Estimates from a network trained on simulations for possibly hypothetical materials (not simulated directly)

ML-r2SCAN meta-GGA run on Ba2Ni2Ga (R-3m) finished: unscreened plasma frequency = 3.39 eV
ML-r²SCAN+rVV10 with HSE06 band edges run on P-6m2 NbN(10-10) on Pnma Sr3SiO(100) (remark: this method failed a lab check) finished: n-type Schottky barrier height = 0.87 eV
ML-r²SCAN with HSE06's shift run on amorphous Te77Zr12Y11 oxide (remark: a learned potential made the glass; this method failed a lab check) finished: predicted Tauc gap energy ET = 3.67 eV
ML-r²SCAN+rVV10 run on CuNbCO5 (P21/c) finished: conduction-band effective mass = 2.73 m_0
ML-r2SCAN meta-GGA run on ScCd2C14 (Imm2, No. 44) finished: shear elastic modulus = 68 GPa
ML-DFT (PBEsol) run on RhPdPt (Pmmn), (001) surface finished: work function Φ = 5.24 eV
ML-r²SCAN+rVV10 run on Ce(001)/SrF2(110) (fluorite type) (remark: this method failed a lab check) finished: W_sep = 0.71 J/m2
ML-r²SCAN+rVV10 run on Fr2CdHg3Sb2Se8 (P2_1/c, No. 14), (100) slab, from the bulk band edges finished: ionization energy = 5.04 eV